{"formula": "Mg3Mn3CoAgIr", "sg": "P4/nmm", "xc": "ML-DFT (r2SCAN)", "mean sound speed [km/s]": 3.1}
{"formula": "Y3Cu4As4O2", "sg": "I4/mmm", "xc": "ML-DFT (r2SCAN)", "mean sound speed [km/s]": 2.8}
{"formula": "La5Gd10Bi3Te5Se10", "sg": "R3m", "xc": "ML-r²SCAN+rVV10", "mean sound speed [km/s]": 2.3}
{"formula": "BaLaYAl2O7", "sg": "P21/c", "xc": "ML-DFT (r2SCAN)", "mean sound speed [km/s]": 3.8}
{"formula": "V3Ge2Se10", "sg": "P-3", "xc": "ML-r²SCAN+rVV10", "mean sound speed [km/s]": 2.1}
{"formula": "ordered Zn0.5Mg0.5S", "sg": "P3m1", "xc": "ML-DFT (r2SCAN)", "mean sound speed [km/s]": 3.3}
{"formula": "ScRu5Ge4", "sg": "P4/mmm", "xc": "ML-DFT (r2SCAN)", "mean sound speed [km/s]": 3.0}
{"formula": "TiCoPtMg", "sg": "Pmmm", "xc": "ML-DFT (r2SCAN)", "mean sound speed [km/s]": 3.1}
{"formula": "MgMn2V4O12", "sg": "C2", "xc": "ML-r²SCAN+U", "mean sound speed [km/s]": 3.3}
{"formula": "Hf3N2", "sg": "R-3c", "xc": "ML-DFT (r2SCAN)", "mean sound speed [km/s]": 3.5}
{"formula": "La2Ga3PtSi4", "sg": "P-4m2", "xc": "ML-DFT (r2SCAN)", "mean sound speed [km/s]": 2.6}
{"formula": "Mn7Al5", "sg": "C2/m", "xc": "ML-DFT (r2SCAN)", "mean sound speed [km/s]": 3.8}
{"formula": "Sr2Ag4InSn3", "sg": "P-4m2", "xc": "ML-DFT (r2SCAN)", "mean sound speed [km/s]": 1.8}
{"formula": "Ba7GaAs2", "sg": "I4/mmm", "xc": "ML-DFT (r2SCAN)", "mean sound speed [km/s]": 1.7}
{"formula": "Ni5Bi8Te12As2P3", "sg": "P1", "xc": "ML-r²SCAN+rVV10", "mean sound speed [km/s]": 1.8}
{"formula": "HgMg(AsO4)(OH)", "sg": "Pnma", "xc": "ML-DFT (r2SCAN)", "mean sound speed [km/s]": 2.8}